# Learned estimates of DFT results for known or invented materials (not calculations)

Calculations on KMo4C14S8 in P3 with ML-r2SCAN yield a predicted E_gap of 0.00 eV.
Calculations on Ba₃Ca₃Zr₈Ag₆O₄ in #46 with ML-PBEsol yield a predicted E_gap of 0.00 eV.
Calculations on Ca₃NiSn₂ in #62 with ML-r2SCAN yield a predicted E_gap of 0.00 eV.
With ML-r2SCAN, we obtain for Gd₃WB₇ in #63 a predicted E_gap of 0.00 eV.
With ML-r2SCAN+D4, we obtain for Ni₃CrMo₂O₁₂ in #2 a predicted E_gap of 1.63 eV.
Calculations on AgCuPd₂F₈ in #12 with ML-r2SCAN+U+rVV10 yield a predicted E_gap of 0.04 eV.
With ML-r2SCAN+rVV10, we obtain for Sr₂Ag₃SiSb₄ in #115 a predicted E_gap of 0.00 eV.
With ML-r2SCAN, we obtain for ZnC₄NH₃I in #2 a predicted E_gap of 2.00 eV.
With ML-r2SCAN+rVV10, we obtain for Nb₃Te₅ in #12 a predicted E_gap of 0.00 eV.
With ML-r2SCAN, we obtain for Zr₁₅Nb₃V₂In₆Si₄ in #156 a predicted E_gap of 0.00 eV.
With ML-PBEsol, we obtain for TaTiPtO in #63 a predicted E_gap of 0.00 eV.
With ML-r2SCAN, we obtain for Re3B in Cmcm a predicted E_gap of 0.00 eV.
With ML-r2SCAN, we obtain for Co₂Mn₃O₈ in #148 a predicted E_gap of 0.70 eV.
Calculations on Cs₂NaYH₆ in #225 with ML-r2SCAN yield a predicted E_gap of 3.34 eV.
Calculations on Be₆In₂Fe₃N₉ in #4 with ML-r2SCAN yield a predicted E_gap of 0.98 eV.
Calculations on Pb₂TmSbO₆ in #12 with ML-r2SCAN (remark: 4f levels left out) yield a predicted E_gap of 2.92 eV.